{"compound": "BiOI monolayer supported on Mg(0001)", "method": "ML-r²SCAN+rVV10", "unrelaxed work of adhesion [J m-2]": 0.25}
{"compound": "SnSe2 monolayer supported on Pd(110)", "method": "ML-r²SCAN+rVV10", "unrelaxed work of adhesion [J m-2]": 2.33}
{"compound": "ZrSe3 monolayer supported on ZrTe2", "method": "ML-r²SCAN+rVV10", "unrelaxed work of adhesion [J m-2]": 0.28}
{"compound": "PtS2 monolayer supported on TaN(100)", "method": "ML-r²SCAN+rVV10", "unrelaxed work of adhesion [J m-2]": 2.85}
{"compound": "Bi2Te3 monolayer supported on Ag(100)", "method": "ML-r²SCAN+rVV10", "unrelaxed work of adhesion [J m-2]": 0.82}
{"compound": "PdS2 monolayer supported on V(110)", "method": "ML-r²SCAN+rVV10", "unrelaxed work of adhesion [J m-2]": 6.39}
{"compound": "GaS monolayer supported on As(0001)", "method": "ML-r²SCAN+rVV10", "unrelaxed work of adhesion [J m-2]": 0.22}
{"compound": "MoS2 monolayer supported on NiTe2", "method": "ML-r²SCAN+rVV10", "unrelaxed work of adhesion [J m-2]": 0.30}
{"compound": "MoSSe monolayer (S side down) supported on Cu3Au(111)", "method": "ML-r²SCAN+rVV10", "unrelaxed work of adhesion [J m-2]": 0.85}
{"compound": "BiOBr monolayer supported on Cd(10-10)", "method": "ML-r²SCAN+rVV10", "unrelaxed work of adhesion [J m-2]": 0.28}
{"compound": "phosphorene monolayer supported on Zn(10-10)", "method": "ML-r²SCAN+rVV10", "unrelaxed work of adhesion [J m-2]": 0.51}
{"compound": "monolayer PdSe2 on Ti(10-10)", "method": "ML-r²SCAN+rVV10", "unrelaxed work of adhesion [J m-2]": 6.58}
{"compound": "SnO monolayer supported on TiS2", "method": "ML-r²SCAN+rVV10", "unrelaxed work of adhesion [J m-2]": 0.25}
{"compound": "monolayer PtS2 on Al(100)", "method": "ML-r²SCAN+rVV10", "unrelaxed work of adhesion [J m-2]": 0.82}
{"compound": "α-In2Se3 monolayer (tetrahedral In down) supported on Co(0001)", "method": "ML-r²SCAN+rVV10", "unrelaxed work of adhesion [J m-2]": 2.00}
{"compound": "HfS2 monolayer supported on Ga(010)", "method": "ML-r²SCAN+rVV10", "unrelaxed work of adhesion [J m-2]": 0.63}
{"compound": "SnSe monolayer supported on TaS2", "method": "ML-r²SCAN+rVV10", "unrelaxed work of adhesion [J m-2]": 0.45}
{"compound": "ZrSe3 monolayer supported on TaS2", "method": "ML-r²SCAN+rVV10", "unrelaxed work of adhesion [J m-2]": 0.32}
{"compound": "WSe2 monolayer supported on Cu(111)", "method": "ML-r²SCAN+rVV10", "unrelaxed work of adhesion [J m-2]": 0.78}
{"compound": "Sb2Te3 monolayer supported on TiN(100)", "method": "ML-r²SCAN+rVV10", "unrelaxed work of adhesion [J m-2]": 0.70}
{"compound": "SnS monolayer supported on Re(0001)", "method": "ML-r²SCAN+rVV10", "unrelaxed work of adhesion [J m-2]": 2.66}
{"compound": "ZrSe3 monolayer supported on Cu(100)", "method": "ML-r²SCAN+rVV10", "unrelaxed work of adhesion [J m-2]": 1.57}
{"compound": "SnSe monolayer supported on Au(100)", "method": "ML-r²SCAN+rVV10", "unrelaxed work of adhesion [J m-2]": 1.02}